Rough figures, taken from calculations and perturbed at random

compound & space group & case & functional & remark & result \\
\hline
quartz (SiO2) & P3221 & Ge at a site normally held by Si in the first coordination shell of Mg on the Si sublattice & approximate HSE06 & - & binding energy (positive if they attract) (Fermi level at the conduction band's bottom) -0.51 eV \\
InGaZnO4 & P2/m & complex of the Zn vacancy and a single Zn vacancy at nearest-neighbour separation, an ordered alloy & approximate HSE06 & v_Zn–v_Zn(0) can rearrange into a lower defect; v_Zn–v_Zn can rearrange into a lower defect & complex binding energy with E_F at mid-gap 0.32 eV \\
monoclinic ZrO2 & - & one Y atom in place of a host Zr atom in the first coordination shell of Si on the Zr sublattice & approximate HSE06 & - & binding energy (positive if they attract) (between neutral defects) 0.63 eV \\
monoclinic HfO2 & - & In on Hf's site next to Ta on Hf's site & approximate HSE06 & - & energy released by the reaction In_Hf(0) + Ta_Hf(+1) → In_Hf–Ta_Hf(+1) -0.1 eV \\
silicon & - & substitutional gold on the silicon sublattice next to interstitial fluorine & approximate HSE06 & - & complex binding energy, Au_Si(0) + F_i(-1) → Au_Si–F_i(-1) 1.29 eV \\
2H-WS2 & P63/mmc & complex of Nb at a W site and interstitial H & approximate HSE06 & - & binding energy associated with Nb_W(-1) + H_i(+1) → Nb_W–H_i(0) 0.69 eV \\
tetragonal SrTiO3 & I4/mcm & nearest-neighbour pair of Sc substituting for Ti and one Al atom in place of a host Ti atom & approximate HSE06 & sensitive to the host's soft mode; the perfect host can distort, which the reference lacks & Fermi-level-dependent binding energy at mid-gap -0.08 eV \\
α-SnO & P4/nmm & nearest-neighbor pair of potassium replacing a tin atom and gallium substituting for tin & approximate HSE06 & - & binding energy in the neutral charge state 0.02 eV \\
ZnTe & F-43m & P_Te-V_Te pair & approximate HSE06 & P_Te–v_Te can rearrange into a lower defect; v_Te can rearrange into a lower defect & defect-pair binding energy for P_Te(-1) + v_Te(+2) → P_Te–v_Te(+1) 0.89 eV \\
bulk 2H-MoS2 & - & vacancy on the S sublattice directly beside Ta occupying one Mo site & approximate HSE06 & - & binding energy for all-neutral constituents 0 eV \\
C & Fd-3m & interstitial H and Si on the C sublattice side by side & approximate HSE06 & - & charge-conserving binding energy for Si_C(0) + H_i(-1) → Si_C–H_i(-1) 0 eV \\
alpha-Ge & - & nearest-neighbour configuration of N substituting for Ge and N substituting for Ge & approximate HSE06 & - & binding energy evaluated at the valence band's top 1.68 eV \\
bixbyite Y2O3 & - & N occupying one O site and Ca occupying one Y site on neighbouring sites & approximate HSE06 & - & pair binding energy at total charge +2 1.94 eV \\
zinc-blende ZnS & - & first-neighbour pair formed by a single Zn vacancy and a single Zn vacancy & approximate HSE06 & v_Zn–v_Zn(+1) can rearrange into a lower defect; the host may rearrange around v_Zn–v_Zn(+1); v_Zn–v_Zn can rearrange into a lower defect; the host may rearrange around v_Zn(+1) & defect-pair binding energy for v_Zn(0) + v_Zn(+1) → v_Zn–v_Zn(+1) 1.05 eV \\
β-Si3N4 & - & Ge on Si's site next to a vacancy of Si & approximate HSE06 & Ge_Si–v_Si can rearrange into a lower defect; v_Si can rearrange into a lower defect & neutral complex dissociation energy 0.22 eV \\
CaF2 & Fm-3m & La-on-Ca substitution and a vacancy on the Ca sublattice on neighbouring sites & approximate HSE06 & the host may rearrange around La_Ca–v_Ca(+1); the host may rearrange around v_Ca(0) & charge-conserving binding energy for La_Ca(+1) + v_Ca(0) → La_Ca–v_Ca(+1) 0.63 eV \\
cubic GaAs & - & single Si atom replacing Ga immediately neighbouring Si substituting for Ga & approximate HSE06 & - & energy lowering upon pairing, Si_Ga(+1) + Si_Ga(+1) → Si_Ga–Si_Ga(+2) -0.33 eV \\
zinc-blende GaP & - & S_P substitution paired with a vacant gallium site & approximate HSE06 & v_Ga can rearrange into a lower defect & energy lowering upon pairing, S_P(+1) + v_Ga(-2) → S_P–v_Ga(-1) 1.34 eV \\
MgO & Fm-3m & V_Mg-V_O pair & approximate HSE06 & - & binding energy of the complex formed via v_Mg(-1) + v_O(+2) → v_Mg–v_O(+1) 1.92 eV \\
4H-SiC & P63mc & As on Si's site next to F on C's site & approximate HSE06 & - & defect-pair binding energy for As_Si(+1) + F_C(+1) → As_Si–F_C(+2) 0.97 eV \\
wurtzite GaN & - & single Cd atom replacing Ga immediately neighbouring Fe at a site normally held by Ga & approximate HSE06 & - & binding energy with the Fermi level at the valence band's top 0.56 eV \\
β-Ga2O3 & - & Sn at a site normally held by Ga and S on the O sublattice on neighbouring sites & approximate HSE06 & - & binding energy, neutral complex from neutral partners -0.23 eV \\
cubic Sc2O3 & Ia-3 & Si in place of one Sc atom beside N substituting for O & approximate HSE06 & - & neutral-state association energy 3.59 eV \\
Hf0.5Zr0.5O2 in hafnia's polar orthorhombic form, with Hf and Zr in alternate (001) planes & - & nearest-neighbour configuration of W at a site normally held by Hf and H at an interstitial site & approximate HSE06 & - & binding energy (attraction positive) for W_Hf(+2) + H_i(+1) → W_Hf–H_i(+3) 0.11 eV \\